Estimates for ideal, clean interfaces

Hf(0001) in contact with B-ended aluminium diboride-structured ScB₂(112̄1)
functional: ML-r2SCAN+rVV10
remark: this method has passed no lab check, and failed one on pairs that react
work of separation W_sep: 4.99 J m⁻²

tetragonal SrGa₄(112) on top of hexagonal BaAg₅(101̄0)
functional: ML-r2SCAN+rVV10
work of separation W_sep: 1.39 J m⁻²

hexagonal Ta₂AlC(0001) on top of cubic TbNiSb(100)
functional: ML-r2SCAN+rVV10
remark: this method failed a lab check: work of separation
work of separation W_sep: 3.22 J m⁻²

Ag(111) on ZrSi(210) (FeB structure)
functional: ML-r2SCAN+rVV10
remark: this method has passed no lab check, and failed one on pairs that react
work of separation W_sep: 2.14 J m⁻²

cubic AuZn(110) on top of pyrite-type RuTe₂(110)
functional: ML-r2SCAN+rVV10
remark: this method failed a lab check: work of separation
work of separation W_sep: 1.67 J m⁻²

rhombohedral MoS₂(0001) on top of orthorhombic BiInO₃(100)
functional: ML-r2SCAN+rVV10
work of separation W_sep: 0.37 J m⁻²

bcc Cr(110) on top of sillenite Bi₁₂SiO₂₀(110)
functional: ML-r2SCAN+rVV10
remark: this method failed a lab check: work of separation
work of separation W_sep: 3 J m⁻²

TiSi₂(001) (Fddd) on top of rhombohedral RhF₃(0001)
functional: ML-r2SCAN+rVV10
remark: this method failed a lab check: work of separation
work of separation W_sep: 4.41 J m⁻²

tetragonal TlInTe₂(110) on top of trigonal Ag₂BaS₂(101̄1)
functional: ML-r2SCAN+rVV10
work of separation W_sep: 0.47 J m⁻²

Pb(111) in contact with Fe2P-structured Pd₂Si(0001)
functional: ML-r2SCAN+rVV10
remark: this method has passed no lab check, and failed one on pairs that react
work of separation W_sep: 1.75 J m⁻²

trigonal Co₂AlSi₂(112̄0) on top of tetragonal TiAl₃(101)
functional: ML-r2SCAN+rVV10
work of separation W_sep: 3.22 J m⁻²

A15 Nb₃Au(100) on top of tetragonal Bi₂OS₂(001)
functional: ML-r2SCAN+rVV10
remark: this method failed a lab check: work of separation
work of separation W_sep: 2.66 J m⁻²

hexagonal Dy(101̄0) on top of cubic ZrIr₃(100)
functional: ML-r2SCAN+rVV10
work of separation W_sep: 4.68 J m⁻²

cubic ScPt(110) on top of cubic MgTe₂(110)
functional: ML-r2SCAN+rVV10
remark: this method failed a lab check: work of separation
work of separation W_sep: 1.67 J m⁻²

fcc Ni(111) on top of cubic TaC(100)
functional: ML-r2SCAN+rVV10
work of separation W_sep: 3.19 J m⁻²

tetragonal Cu₂ZnGeSe₄(101) on top of orthorhombic Na₃AgO₂(011)
functional: ML-r2SCAN+rVV10
work of separation W_sep: 1.33 J m⁻²

cubic VN(100) on top of ZrSi2-type HfGe₂(010)
functional: ML-r2SCAN+rVV10
work of separation W_sep: 2.17 J m⁻²

cubic Nb₃Sn(110) on top of tetragonal TiAl₃(112)
functional: ML-r2SCAN+rVV10
work of separation W_sep: 4.01 J m⁻²

Os(0001) in contact with Sn-ended orthorhombic perovskite-structured CaSnO₃(010)
functional: ML-r2SCAN+rVV10
remark: this method failed a lab check: a work of adhesion's change between two substrates
work of separation W_sep: 2.17 J m⁻²

hexagonal Pd₂Ge(101̄0) on top of CrB-type TaB(001)
functional: ML-r2SCAN+rVV10
work of separation W_sep: 3.94 J m⁻²

Fm-3m Ac(111) on Pm-3m Sr3SnO(110)
functional: ML-r2SCAN+rVV10
work of separation W_sep: 0.82 J m⁻²

Cd(0001) in contact with caesium chloride-structured RuSi(110)
functional: ML-r2SCAN+rVV10
remark: this method has passed no lab check, and failed one on pairs that react
work of separation W_sep: 1.56 J m⁻²

rhombohedral Ti₅Al₂C₃(0001) on top of tetragonal WSi₂(110)
functional: ML-r2SCAN+rVV10
work of separation W_sep: 4.83 J m⁻²

hexagonal Sr(0001) on top of hexagonal WS₂(0001)
functional: ML-r2SCAN+rVV10
remark: this method failed a lab check: work of separation
work of separation W_sep: 1.11 J m⁻²

Al(001) on TiC(110) (rock salt structure)
functional: ML-r2SCAN+rVV10
remark: this method has passed no lab check, and failed one on pairs that react
work of separation W_sep: 3.73 J m⁻²

rhombohedral Bi₄Se₃(0001) on top of hexagonal TlInS₂(101̄0)
functional: ML-r2SCAN+rVV10
remark: this method failed a lab check: work of separation
work of separation W_sep: 0.3 J m⁻²

P63/mmc Mo2GaC(0001) on Pm-3m VIr3(100)
functional: ML-r2SCAN+rVV10
work of separation W_sep: 6.71 J m⁻²

cubic ZrIr₃(100) on top of L12 NbIr₃(110)
functional: ML-r2SCAN+rVV10
work of separation W_sep: 6.09 J m⁻²

R-3m PtTe(0001) on P213 RhSi(100)
functional: ML-r2SCAN+rVV10
work of separation W_sep: 1.22 J m⁻²

rhombohedral NiCl₂(0001) on top of tetragonal CuBSe₂(110)
functional: ML-r2SCAN+rVV10
work of separation W_sep: 0.24 J m⁻²

cubic ErAuSn(110) on top of cubic ZnSe(110)
functional: ML-r2SCAN+rVV10
work of separation W_sep: 1.17 J m⁻²

Ni(111) on GeO2(110) (rutile structure)
functional: ML-r2SCAN+rVV10
remark: this method failed a lab check: a work of adhesion's change between two substrates
work of separation W_sep: 1.49 J m⁻²